Estimated by a model fitted to DFT

- Fm3̄m palladium(100) deposited on P6/mmm YCu₅(101̄0): ML-estimated r2SCAN+rVV10 W_sep 4.19 J/m²
- copper(111)/yttrium oxyfluoride (0001) (rhombohedral oxyfluoride structure) interface: ML-estimated r2SCAN+rVV10 (remark: this method failed a lab check: a work of adhesion's change between two substrates) W_sep 0.45 J/m²
- I4/mcm titanium diantimonide (110) deposited on Cmc2₁ disilicon dinitride oxide (100): ML-estimated r2SCAN+rVV10 (remark: this method failed a lab check: work of separation) W_sep 2.61 J/m²
- P4₂/mnm chromium dioxide (100) deposited on F4̄3m zinc telluride (100): ML-estimated r2SCAN+rVV10 (remark: this method failed a lab check: work of separation) W_sep 0.9 J/m²
- Im3̄m potassium(110) deposited on Pnma calcium titanate (010): ML-estimated r2SCAN+rVV10 (remark: this method failed a lab check: work of separation) W_sep 1 J/m²
- I4/mmm titanium trialuminide (101) deposited on Fm3̄m scandium monoselenide (100): ML-estimated r2SCAN+rVV10 W_sep 1.4 J/m²
- P4/mmm NbIr(100) on R-3c AlF3(10-14): ML-estimated r2SCAN+rVV10 (remark: this method failed a lab check: work of separation) W_sep 1.32 J/m²
- P2/c ScTaO4(11-1) on Fm-3m NaF(100): ML-estimated r2SCAN+rVV10 W_sep 0.48 J/m²
- Pnnm platinum digermanide (010) deposited on Pm3̄n trivanadium silicide (100): ML-estimated r2SCAN+rVV10 W_sep 3.34 J/m²
- strontium(001)/tantalum disilicide (0001) (C40 structure) interface: ML-estimated r2SCAN+rVV10 (remark: this method has passed no lab check, and failed one on pairs that react) W_sep 1.87 J/m²
- Fm3̄m cobalt disilicide (111) deposited on Pm3̄m LuPd(111): ML-estimated r2SCAN+rVV10 W_sep 3.03 J/m²
- P6₂22 niobium digermanide (101̄0) deposited on P6/mmm NbAu₂(101̄1): ML-estimated r2SCAN+rVV10 W_sep 2.94 J/m²
- P3̄m1 palladium ditelluride (0001) deposited on C2/m arsenic telluride (001): ML-estimated r2SCAN+rVV10 (remark: this method failed a lab check: work of separation) W_sep 0.4 J/m²
- I4̄2d CaGeN₂(001) deposited on F4̄3m gallium arsenide (110): ML-estimated r2SCAN+rVV10 W_sep 1.22 J/m²
- P6₃/mmc thulium(101̄0) deposited on P4₂/n Zr₃Si(100): ML-estimated r2SCAN+rVV10 W_sep 2.85 J/m²
- I4/mmm VNi₃(112) deposited on C2/m Ni₃Sn₄(100): ML-estimated r2SCAN+rVV10 W_sep 3.19 J/m²
- P2₁/m Nb₂Se₃(101̄) deposited on I4₁md niobium arsenide (001): ML-estimated r2SCAN+rVV10 W_sep 2.57 J/m²
- Fddd TiGe2(001) on R-3c Ti2O3(0001): ML-estimated r2SCAN+rVV10 W_sep 2.46 J/m²
- Pmmn ruthenium diboride (001) deposited on Fm3̄m sodium iodide (100): ML-estimated r2SCAN+rVV10 (remark: this method failed a lab check: work of separation) W_sep 1.12 J/m²
- Fd3̄m YIr₂(110) deposited on I4̄2d copper aluminum disulfide (110): ML-estimated r2SCAN+rVV10 (remark: this method failed a lab check: work of separation) W_sep 2.1 J/m²
- Fm3̄m palladium(110) deposited on P2₁/c NdCuS₂(001): ML-estimated r2SCAN+rVV10 (remark: this method failed a lab check: work of separation) W_sep 2.21 J/m²
- I4/mmm Ba₂ZnN₂(110) deposited on Ibam Ba₂ZnBi₂(110): ML-estimated r2SCAN+rVV10 W_sep 0.58 J/m²
- P6₃/mcm Hf₅Al₃N(101̄0) deposited on P6₃/mmc InGaO₃(0001): ML-estimated r2SCAN+rVV10 (remark: this method failed a lab check: work of separation) W_sep 2.9 J/m²
- Pm3̄m potassium auride oxide (110) deposited on I4₁/a strontium molybdate (001): ML-estimated r2SCAN+rVV10 W_sep 0.35 J/m²